ML-r²SCAN gives orthorhombic BiCuAl [Cmcm, no. 63] a spin polarisation at the Fermi level of 5 %.